# A fitted model's guesses

[ML-r2SCAN and r2SCAN+rVV10] K4Pr3NdS8 [R-3m]: electronic permittivity = 4.64
[ML-r²SCAN] Li7TaO6 [R3]: electronic permittivity by r2SCAN = 3.22
[ML-r2SCAN and r2SCAN+rVV10] BaNpS3 [Pnma]: electronic permittivity = 6.85
[ML-r2SCAN and r2SCAN+rVV10] CsH3AsO3F [P21/c]: electronic permittivity = 2.35
[ML-r²SCAN] Fr₂PtSb₂ [Cmcm, No. 63]: electronic permittivity by r2SCAN = 8.3
[ML-r2SCAN and r2SCAN+rVV10] Ag2ZnSiTe4 [P3]: electronic permittivity = 9.1
[ML-HSE] CdH26C25I2Cl2O5 [P3m1]: electronic permittivity = 2.87
[ML-r2SCAN+rVV10 and PBEsol+U] NiGa2Te4 [P-3m1]: electronic permittivity = 12.7
[ML-HSE06, on the structure from r2SCAN+U] ordered Mg₀.₂₅Zn₀.₇₅O [P6₃mc, No. 186]: electronic permittivity = 3.47
[ML-HSE] Fe₇O₉F₃ [R3, No. 146]: electronic permittivity = 4.92
[ML-HSE] Ca₃Te₂O₉ [P6₃/mmc, No. 194]: electronic permittivity = 3.17
[ML-r²SCAN] Ag₂HgGeSe₃S [Cm, No. 8]: electronic permittivity by r2SCAN = 9.8
[ML-r2SCANh] Ra₂YO₃Cl [P4/nmm, No. 129]: electronic permittivity = 3.58
[ML-HSE06, on the structure from r2SCAN+U+rVV10] Ba₂PuPoO₆ [P1̄, No. 2]: electronic permittivity = 4.98
[ML-HSE] Rb₃Cu₂Hg₃Br₂Cl₁₁ [P6₁22, No. 178]: electronic permittivity = 3.20
[ML-HSE06, on the structure from r2SCAN] Gd₃InO₆ [R3̄, No. 148]: electronic permittivity = 3.78
[ML-r²SCAN] YCdAsSe [C2/m]: electronic permittivity by r2SCAN = 9.4
[ML-r²SCAN] Mg₇CdZn₁₆S₂₄ [Pm, No. 6]: electronic permittivity by r2SCAN = 4.83
[ML-r2SCANh] CaMgTi2O6 [P21/m]: electronic permittivity = 4.78
[ML-r2SCANh] Ca₂₃ZnPd₄O₃₂ [Cmmm, No. 65]: electronic permittivity = 3.90
[ML-HSE] LiBe₂InS₄ [Pm, No. 6]: electronic permittivity = 4.88
[ML-r²SCAN] LiZrIrPb [F-43m]: electronic permittivity = 18.0
[ML-r²SCAN] Li₂ZrTcSe₄S [P2₁/c, No. 14]: electronic permittivity by r2SCAN = 10.9
[ML-HSE] LiLaPdSn [F-43m]: electronic permittivity = 21.4